Within ML-r²SCAN, the (111) facet of NiAu6 (space group #12) is found to have a r2SCAN E_ad(NH3) of -0.9 eV. Within ML-r2SCAN with hybrid band edges, a-GeO1.22N0.52 on a ML MoS2 substrate (remark: a learned potential made the glass; this method failed a lab check) is found to have an electron tunneling barrier of 0.6 eV.